I-43d Y2C3(100) on Fd-3m ZnAl2O4(100); ML-r2SCAN+rVV10 (remark: this method failed a lab check); interface separation energy: 2.91 J/m²
V3Si on top of c-BN (001); ML-r²SCAN; specific interface energy γi: 3.42 J/m²
barium platinum vanadium oxide (BaPtV2O8) (P-3m1); ML-r²SCAN; estimated bandgap: 2.23 eV
ReMnAl3 intermetallic (Aem2), (100) face; ML-r²SCAN; work function φ: 4.19 eV
ThCuSiHS2 (P-3m1); ML-DD-r2SCANH with spin-orbit coupling; estimated bandgap: 1.77 eV
C10H5ClF2N2OS (P-1); ML-r2SCAN+rVV10; effective mass of holes: 7.2 m_0
RbRaSnTaO6 (P4/nmm); ML-r²SCAN; ΔHf: -2.62 eV/atom
MoRh2 intermetallic (Imma); ML-r²SCAN; bulk modulus B0: 294 GPa
ScRe2 on InAlAs2(110); ML-r²SCAN; specific interface energy γi: 0.43 J/m²
PtP2 (100) covered by RuAl2 (001); ML-r2SCAN+rVV10 with HSE06 band edges; valence-band offset (RuAl2 minus PtP2): 0.94 eV
β-Al1.25Ga0.75O3/β-Al0.5In0.25Ga1.25O3 on β-Ga2O3(001); an ML model of a dielectric-dependent hybrid+SOC (remark: this method failed a lab check); conduction-band offset (β-Al0.5In0.25Ga1.25O3 minus β-Al1.25Ga0.75O3): -0.91 eV
glassy La10Ge45Se45; ML-r²SCAN (remark: a learned potential made the glass); static k value: 23.4
Na2HgSn (Cmcm); ML-r²SCAN; estimated bandgap: 0.00 eV
BeGeAs2 (Pna21); ML-r²SCAN; estimated bandgap: 0.82 eV
ordered Cs0.6Li0.4I (Pnma), (101) face; ML-r2SCAN+D4; surface energy: 0.19 J/m²
Y3In8CoIr2Au3 (Immm); ML-r²SCAN; bulk modulus B0: 100 GPa